ML-r²SCAN predicts that Ca8Y8Ag9Sn3 in I-4m2 has a transverse elastic wave velocity vt of 2.12 km s⁻¹.

ML-r2SCAN+SOC predicts that BaMn2O4 in P21/m has a spin-splitting parameter α of the valence band of 0.0000 eV Å.

ML-r²SCAN gives LiCa(CO3)(OH) in Pmn21 an electron polaron binding energy of 211 meV.

ML-r²SCAN gives YMn6Eu6 in Immm a transport spin polarization of -2 %.

ML-r²SCAN predicts that Ti4PdGeN2 in P-6m2 has a longitudinal sound velocity vL of 6.95 km s⁻¹.

ML-r²SCAN predicts that K2SiTe3O12 in R-3m has a predicted Eg^dir (with SOC) of 2.08 eV.

ML-HSE gives a Te-on-Tc antisite defect (Te_Tc) in TcTe2 (technetium ditelluride) in P63/mmc (remark: further charges may be stable) a trap depth Ec − Et (0/1−) of 0.35 eV.

ML-r²SCAN gives Ti2Ir5Ni3B2 in P6mm an electronic density of states at the Fermi level N(EF) of 0.457 per eV per atom.